## La$_2$PtSi$_3$ (space group #69)
ML-r2SCAN meta-GGA results
plasma energy ħω_p: 2.75 eV

## Pr$_4$ZrRu$_3$ (space group #162)
ML-r2SCAN, from the Fermi surface results
average unscreened plasma frequency: 3.19 eV

## Y$_2$Ru$_3$Nb$_5$ (space group #72)
ML-r2SCAN meta-GGA results
plasma energy ħω_p: 2.52 eV

## Mg$_3$RhIn$_2$AlGe$_2$ (space group #38)
ML-r2SCAN meta-GGA results
plasma energy ħω_p: 4.40 eV

## Zr$_4$TaGa$_3$ (space group #140)
ML-r2SCAN meta-GGA results
plasma energy ħω_p: 2.24 eV

## Hf$_3$CS$_3$ (space group #11)
ML-r2SCAN meta-GGA results
plasma energy ħω_p: 2.72 eV

## Ba$_2$AgAu (space group #26)
ML-r2SCAN meta-GGA results
plasma energy ħω_p: 2.61 eV

## TlNi$_2$IrO$_6$ (space group #146)
ML-r2SCAN+U results
plasma energy ħω_p: 0.63 eV